Estimated by a model fitted to DFT

P63/mmc CuS(0001) on Cmc21 Rb2Se3(110); surrogate r2SCAN+rVV10 (remark: this method failed a lab check: work of separation); work of separation per unit area 0.48 J m⁻²
P41212 SiO2(101) on P42/mbc SeO2(100); surrogate r2SCAN+rVV10; work of separation per unit area 2.21 J m⁻²
Immm LiC(101) on I4/mmm Sr2TiO4(001); surrogate r2SCAN+rVV10; work of separation per unit area 1.11 J m⁻²
monoclinic HfO₂(101̄) covered by TiH₂(101); surrogate r2SCAN+rVV10 (remark: this method failed a lab check: work of separation); work of separation per unit area 1.35 J m⁻²